Output of a DFT surrogate for materials that may not exist (not first-principles results):

We ran ML-r2SCAN+rVV10 on cubic Ag3PO4(110) grown on cubic SrTiO3(110) and found that its shortest interfacial contact distance is 2.08 Å.
When tetragonal ZnF2(101) grown on hexagonal BeO(0001)A is calculated with ML-r2SCAN+rVV10, the shortest interfacial contact distance is 1.58 Å.
When orthorhombic In4Se3(010) grown on hexagonal WS2(0001) is calculated with ML-r2SCAN+rVV10, the shortest interfacial contact distance is 3.27 Å.
We ran ML-r2SCAN+rVV10 on tetragonal CuAl2(101) grown on cubic ZrOS(100), fit 3 and found that its shortest interfacial contact distance is 1.89 Å.
When cubic BaSe(100) grown on orthorhombic Ca3GeO(121) is calculated with ML-r2SCAN+rVV10, the shortest interfacial contact distance is 2.82 Å.
When Pnma MoO3(100) on C2/m As2Te3(201) is calculated with ML-r2SCAN+rVV10, the shortest interfacial contact distance is 3.03 Å.
When cubic BAs(111)B grown on MnF4(110) (Fdd2) is calculated with ML-r2SCAN+rVV10, the shortest interfacial contact distance is 1.36 Å.
When orthorhombic ZrGe2(010) grown on tetragonal CsAuCl3(001) is calculated with ML-r2SCAN+rVV10, the shortest interfacial contact distance is 2.53 Å.
When cubic GaP(100) grown on stannite Ag2ZnSnS4(001) is calculated with ML-r2SCAN+rVV10, the shortest interfacial contact distance is 2.34 Å.
We ran ML-r2SCAN+rVV10 on Ibam Ba2ZnBi2(010) on C2/c ZrMo2O8(20-1) and found that its shortest interfacial contact distance is 2.60 Å.
We ran ML-r2SCAN+rVV10 on hexagonal CaIn2P2(0001) grown on tetragonal Zr2Si(101) and found that its shortest interfacial contact distance is 2.60 Å.
When half-Heusler NdPdBi(110) grown on trigonal BaSb2O6(10-11) is calculated with ML-r2SCAN+rVV10, the shortest interfacial contact distance is 2.18 Å.
When Immm Na2PtO2(001) on R-3c LaAlO3(10-14) is calculated with ML-r2SCAN+rVV10, the shortest interfacial contact distance is 2.18 Å.
When tetragonal Rb2CaH4(001) grown on antifluorite Li2O(111) is calculated with ML-r2SCAN+rVV10, the shortest interfacial contact distance is 2.08 Å.
When bcc W(110) grown on cubic SrTiO3(100) is calculated with ML-r2SCAN+rVV10, the shortest interfacial contact distance is 2.05 Å.
We ran ML-r2SCAN+rVV10 on tetragonal PdS(101) grown on cubic BaSnO3(110) and found that its shortest interfacial contact distance is 1.98 Å.
When P6422 TaSi2(10-10) on P-3m1 BaMg2P2(0001), fit 3 is calculated with ML-r2SCAN+rVV10, the shortest interfacial contact distance is 2.46 Å.
We ran ML-r2SCAN+rVV10 on orthorhombic ZnSiN2(010) grown on rock-salt HgPo(100) and found that its shortest interfacial contact distance is 2.34 Å.
We ran ML-r2SCAN+rVV10 on hexagonal MgTe(11-20) grown on cubic BeSe(110), fit 2 and found that its shortest interfacial contact distance is 2.54 Å.
When P-4m2 InGaSb2(100) [zincblende (110)] on R-3 CaPdF6(01-12) is calculated with ML-r2SCAN+rVV10, the shortest interfacial contact distance is 1.85 Å.
We ran ML-r2SCAN+rVV10 on hexagonal Zr(10-10) grown on cubic SrTe(100) and found that its shortest interfacial contact distance is 3.01 Å.
When tetragonal TaMoN(001) grown on cubic Na2S(110) is calculated with ML-r2SCAN+rVV10, the shortest interfacial contact distance is 2.58 Å.
We ran ML-r2SCAN+rVV10 on orthorhombic ZrTe5(010) grown on β-Mo2N(001) and found that its shortest interfacial contact distance is 2.74 Å.
When rhombohedral Sb(0001) grown on chalcopyrite CaGeN2(101) is calculated with ML-r2SCAN+rVV10, the shortest interfacial contact distance is 2.04 Å.